Estimated by a model fitted to DFT

monoclinic PbTi₃O₇(001)/cubic Li₂Te(111) by ML-estimated r²SCAN+rVV10 -> work of separation W_sep 0.69 J/m2
orthorhombic FeAl₃Si₂(001)/orthorhombic PtSi(100) by ML-estimated r²SCAN+rVV10 -> work of separation W_sep 3.29 J/m2
orthorhombic NaAlF₄(010)/tetragonal MgF₂(110) by ML-estimated r²SCAN+rVV10 -> work of separation W_sep 0.34 J/m2
Pa-3 PdAs2(100) on F-43m GaSb(100) by ML-estimated r²SCAN+rVV10 (remark: this method failed a lab check: work of separation) -> work of separation W_sep 1.24 J/m2